{"formula": "Al9Sn2Ir3Rh2", "sg": "Cc", "xc": "ML-r2SCAN", "K0 [GPa]": 148}
{"formula": "CaAu2O4", "sg": "I41/a", "case": "Br on O's site", "xc": "ML-r2SCAN with HSE06 band edges", "remark": "further charges may be stable", "E(1+/0) - E_VBM [eV]": 2.60}
{"formula": "I-4 Ni3P(100) on P42/mnm GeO2(110)", "xc": "ML-r2SCAN+rVV10 with HSE06 band edges", "remark": "this method failed a lab check", "φBn [eV]": 0.43}
{"formula": "TiIr on GaN(000-1)", "xc": "ML-r2SCAN", "interfacial energy γ [J m⁻²]": 0.26}
{"formula": "cubic Ti₃Zn₃C", "sg": "Fd3̄m, cubic", "xc": "ML-r2SCAN", "unscreened plasma frequency [eV]": 1.72}
{"formula": "tetragonal Zr₄TiGe₃", "sg": "I4/mcm, tetragonal", "xc": "ML-r2SCAN", "estimated band-gap energy [eV]": 0.00}
{"formula": "KY2PSe2", "sg": "P-3m1", "xc": "ML-r2SCAN+rVV10", "E_f [eV/atom]": -1.97}
{"formula": "Zn8Fe7Cu4PO22", "sg": "Pbca", "case": "(111) surface", "xc": "ML-PBEsol", "VBM depth below vacuum [eV]": 4.63}
{"formula": "Y2TiO5", "sg": "Pnma", "xc": "ML-HSE06", "estimated band-gap energy [eV]": 5.18}
{"formula": "EuSi₂ on a c-BN(001) substrate", "xc": "ML-r2SCAN with HSE06 band edges", "remark": "this method failed a lab check", "φBn [eV]": 3.04}
{"formula": "monoclinic C₁₃H₁₂ClNO", "sg": "P2₁, monoclinic", "case": "neutral vacant Cl site (VCl), Cl-rich", "xc": "ML-r2SCAN+U", "energy of formation [eV]": 2.64}
{"formula": "triclinic Zr₃TaRe₆Zn₂", "sg": "P1̄, triclinic", "xc": "ML-r2SCAN", "unscreened plasma frequency [eV]": 2.78}
{"formula": "ZnGa₂O₄(110) (Fd3̄m)/Nb(110) (Im3̄m) stack, lattice match 2", "xc": "ML-r2SCAN+rVV10", "remark": "this method failed a lab check", "ideal work of separation (W_sep) [J m⁻²]": 3.09}
{"formula": "cubic ordered AlSb₀.₁₂₅P₀.₈₇₅", "sg": "F4̄3m, cubic", "case": "Mg-for-Al substitution (MgAl)", "xc": "ML-r2SCAN with HSE06 band edges", "remark": "further charges may be stable", "E(0/1-) - E_VBM [eV]": 0.38}
{"formula": "orthorhombic Ba₃(BH₄)₃(BO₃)", "sg": "Cmc2₁, orthorhombic", "xc": "ML-HSE06", "high-frequency dielectric constant ε∞": 2.84}
{"formula": "La2Y2Rh3Se", "sg": "R-3m", "case": "(22-43) surface", "xc": "ML-RPBE", "DFT (RPBE) adsorption energy for H* [eV]": -0.58}
{"formula": "olivine magnesium orthogermanate", "case": "vanadium-for-Ge substitution", "xc": "ML-r2SCAN with HSE06 band edges", "remark": "further charges may be stable", "E(0/1-) - E_VBM [eV]": 5.02}
{"formula": "amorphous Al79Si14Ca7 oxide", "xc": "ML-r2SCAN+rVV10", "remark": "a learned potential made the glass", "ΔE_form [eV/atom]": -3.20}
{"formula": "orthorhombic CdSnAsP", "sg": "I2₁2₁2₁, orthorhombic", "case": "(001) surface", "xc": "ML-r2SCAN+rVV10", "E_surf [J m⁻²]": 0.79}
{"formula": "monoclinic ordered K₀.₅Li₁.₅Se", "sg": "C2/m, monoclinic", "xc": "ML-r2SCAN", "high-frequency dielectric constant ε∞": 3.71}
{"formula": "orthorhombic TlTaC₂O₆", "sg": "Pna2₁, orthorhombic", "case": "(100) surface", "xc": "ML-r2SCAN", "VBM depth below vacuum [eV]": 7.09}
{"formula": "melt-quenched amorphous Zr₀.₄₄La₀.₃₅Ge₀.₂₁O₁.₈₂₅", "xc": "ML-r2SCAN+rVV10", "remark": "a learned potential made the glass", "Young's modulus [GPa]": 100}
{"formula": "monoclinic ordered RbSn₀.₇₅Ge₀.₂₅I₂Cl", "sg": "Cm, monoclinic", "xc": "ML-r2SCAN+rVV10", "mh [m_0]": 0.195}
{"formula": "trigonal BaMgSn₂Te₂O₁₂", "sg": "P312, trigonal", "xc": "ML-r2SCAN", "estimated band-gap energy [eV]": 3.41}